Machine-learning estimates, not calculations

ML-estimated HSE06 run on quartz-type GeO2, C on the O site next to a N atom at an interstitial site (remark: shallow levels aren't counted) finished: transition level above valence band (+3/+2) = 0.89 eV
ML-HSE06 run on HfZrO4 (Pc), O interstitial immediately neighbouring Lu occupying one Hf site, an ordered alloy finished: binding energy (positive if they attract) (Lu_Hf(-1) + O_i(-2) → Lu_Hf–O_i(-3)) = 0.06 eV
surrogate r2SCAN run on CaF2 (Fm-3m), chlorine migration by the vacancy mechanism, fluorite-type, on F's site, paired with a vacancy of F, charge -1 finished: migration enthalpy = 3.27 eV
ML-predicted HSE06 run on wurtzite GaN (P63mc), Ti substituting for Ga beside Si at a N site finished: reaction energy gain for Si_N(0) + Ti_Ga(+1) → Si_N–Ti_Ga(+1) = 0.35 eV